Estimated by a model fitted to DFT

ML-predicted HSE06 hybrid DFT run on Ga1 N1, Ga–O defect pair (Ga_N–O_i) (remark: shallow levels aren't counted) finished: transition level below conduction band (+1/0) = 1.37 eV